# Predictions of a model fitted to DFT for materials that may not exist

Within ML-r²SCAN, Sc2TiB4N (space group Pmmn) is found to have a formation energy per atom of -1.22 eV atom⁻¹. Within ML-r²SCAN, a film of LaZn on SiO2 (remark: a learned potential made the glass) is found to have a work of separation W_sep without relaxation of 2.31 J/m². Within ML-r²SCAN, ZrTi2N(0001) surface (space group P6_3/mmc) is found to have a surface energy γ of 2.07 J/m². Within ML-HSE, Ba2HOAt (space group C2/m) is found to have an estimated band gap Eg of 3.94 eV. Within ML-r2SCAN+rVV10, Ga(010)/GeSe monolayer is found to have an ideal work of separation (unrelaxed) of 1.20 J/m². Within an ML model of a learned potential, amorphous Si-Mg-Ta-O-N (cation ratio Si:Mg:Ta = 56:35:9, N/(N+O) = 0.25) is found to have a density of 3.34 g/cm3. Within ML-r²SCAN, Zr3Ag3Zn2Sr (space group Amm2) is found to have a Drude plasma frequency of 2.61 eV. Within ML-r²SCAN, the (011) surface of Pb10Al4Ge6O (space group Immm) is found to have an E_vac − EF of 4.18 eV.